Cd10Te3Se3S4 in I4122 / ML-r2SCAN meta-GGA / optical dielectric constant calculated with r2SCAN 7.4
SrTh(ScO3)2 in Pmc21 / ML-HSE06 hybrid DFT / electronic dielectric constant 4.1
CdBe5I12 in C2 / ML-r2SCAN meta-GGA / optical dielectric constant calculated with r2SCAN 3.6
Mg3Al2Be2P4 in P1 / ML-HSE06 hybrid DFT / electronic dielectric constant 11
Be5Sb2Te4 in I41/amd / ML-HSE06 hybrid DFT / electronic dielectric constant 8
Ag2BeSnSe4 in I-4 / ML-r2SCAN meta-GGA / optical dielectric constant calculated with r2SCAN 8
Sr9Mg10VRh3O26 in P1 / ML-HSE06 hybrid DFT / electronic dielectric constant 4.0
Li2CdSiO4 in I-4 / ML-r2SCAN meta-GGA / electronic dielectric constant 3.0
CsZnPH4Br4 in P21/c / ML-r2SCAN meta-GGA / optical dielectric constant calculated with r2SCAN 2.9
CuScAl4S8 in R3m / ML-r2SCAN meta-GGA / optical dielectric constant calculated with r2SCAN 6.7
Ba2SrS3 in P-3m1 / ML-HSE06 hybrid DFT / electronic dielectric constant 4.3
Ca2RhTaO6 in I4/m / ML-HSE06 hybrid DFT / electronic dielectric constant 5.0
RbGeS2 in Pnma / ML-r2SCAN and r2SCAN+rVV10 / electronic dielectric constant 4.1
SrCa2WN4 in Pbca / ML-r2SCAN meta-GGA / electronic dielectric constant 4.9
Sr2CoO3 in Cmce / ML-r2SCAN+U and HSE06 / electronic dielectric constant 3.9
ScIrO4 in P21/c / ML-PBEsol+U / electronic dielectric constant 17